Surrogate-model predictions (not calculations):

Calculations on Ag3Ir2 [P4132] with ML-DFT-r2SCAN yield a phonon-limited resistivity at 300 K of 31 μΩ cm.
With ML-PBEsol with spin–orbit coupling, we obtain for ZrB2 [Fd-3m] a phonon-limited resistivity at 300 K of 7 μΩ cm.
With ML-DFT-r2SCAN, we obtain for Ac3STe2 [P-3m1] a phonon-limited resistivity at 300 K of 35 μΩ cm.
With ML-DFT-PBEsol, we obtain for Ba2CuHfS3Se2 [Pmmm] a phonon-limited resistivity at 300 K of 72 μΩ cm.
Calculations on Sr16Ni8SbAu8N7 [I4/mcm] with ML-DFT-r2SCAN yield a phonon-limited resistivity at 300 K of 57 μΩ cm.
With ML-DFT-r2SCAN, we obtain for Hf3Mg18Mn2Os4V [Pmm2] a phonon-limited resistivity at 300 K of 53 μΩ cm.
Calculations on BaCsCu7LiPb11 [Pm] with ML-DFT-r2SCAN yield a phonon-limited resistivity at 300 K of 54 μΩ cm.
Calculations on Re2Ag [I4/mcm] with ML-DFT-r2SCAN yield a phonon-limited resistivity at 300 K of 21 μΩ cm.
With ML-DFT-r2SCAN, we obtain for Ge6Nb2Zr [P6/mmm] a phonon-limited resistivity at 300 K of 40 μΩ cm.
With ML-DFT-PBEsol, we obtain for LaRh4Si2 [P1] a phonon-limited resistivity at 300 K of 91 μΩ cm.
With ML-PBEsol with spin–orbit coupling, we obtain for NiPd3Rh6W2 [Pbam] a phonon-limited resistivity at 300 K of 34 μΩ cm.
Calculations on Bi2Co12Ga3Ir2Y14 [Pm] with ML-DFT-r2SCAN yield a phonon-limited resistivity at 300 K of 148 μΩ cm.
With ML-DFT-r2SCAN, we obtain for B4OY3 [P21/c] a phonon-limited resistivity at 300 K of 52 μΩ cm.
Calculations on Pd2PtB [C2221] with ML-DFT-r2SCAN yield a phonon-limited resistivity at 300 K of 13 μΩ cm.
With ML-DFT-r2SCAN, we obtain for Sc4Mg9N3 [R-3m] a phonon-limited resistivity at 300 K of 14 μΩ cm.
With ML-DFT-r2SCAN, we obtain for BaGe2Rh2 [I4/mmm] a phonon-limited resistivity at 300 K of 21 μΩ cm.
With ML-DFT-r2SCAN, we obtain for CaNi2Sc2Si4 [Pm] a phonon-limited resistivity at 300 K of 30 μΩ cm.
Calculations on CaS2Ba2 [R-3] with ML-DFT-r2SCAN yield a phonon-limited resistivity at 300 K of 61 μΩ cm.
Calculations on Cu6Mg2Sn2Zn9 [R-3m] with ML-DFT-PBEsol yield a phonon-limited resistivity at 300 K of 13 μΩ cm.
With ML-PBEsol with spin–orbit coupling, we obtain for W4Zn3 [C2/m] a phonon-limited resistivity at 300 K of 25 μΩ cm.
With ML-DFT-r2SCAN, we obtain for O3Y4 [Cmmm] a phonon-limited resistivity at 300 K of 55 μΩ cm.
Calculations on Nb2O [Pnnm] with ML-DFT-r2SCAN yield a phonon-limited resistivity at 300 K of 39 μΩ cm.
With ML-DFT-r2SCAN, we obtain for Al2Au2Sr [P4/nmm] a phonon-limited resistivity at 300 K of 25 μΩ cm.
With ML-DFT-r2SCAN, we obtain for Al3ReTa2 [P63/mmc] a phonon-limited resistivity at 300 K of 49 μΩ cm.